These calculated values have been blurred a little, so none is exact.

Within the approximate r²SCAN+rVV10 with HSE06 band edges approximation, the valence band offset E_v(MgAl2O4) − E_v(BaTiO3) for Fd-3m MgAl2O4(110) on P4mm BaTiO3(110) takes the value -0.2 eV.
System: a film of P63mc ZnS (10-10) [4H polytype] on Fm-3m LiF (100); functional: approximate r²SCAN+rVV10 with HSE06 band edges; valence band offset E_v(ZnS) − E_v(LiF): 3.42 eV.
Estimated valence band offset E_v(CdCN2) − E_v(YVO4) for a film of R-3m CdCN2 (11-20) on I41/amd YVO4 (100) (approximate r²SCAN+rVV10 with HSE06 band edges): about 2.1 eV.
Property: valence band offset E_v(CuGaSe2) − E_v(Ag2O3); system: a film of I-42d CuGaSe2 (103) on Fdd2 Ag2O3 (010); approximate r²SCAN+rVV10 with HSE06 band edges value: 1.14 eV.
The approximate r²SCAN+rVV10 with HSE06 band edges value of the valence band offset E_v(Lu2O3) − E_v(Dy2O3) for a film of Ia-3 Lu2O3 (110) on Ia-3 Dy2O3 (110) (remark: 4f levels left out) is -0.2 eV.
Turning to a film of Cmc21 Cs2Se3 (010) on Cmme Pb2OClF (010), the approximate r²SCAN+rVV10 with HSE06 band edges valence band offset E_v(Cs2Se3) − E_v(Pb2OClF) amounts to 2.67 eV.
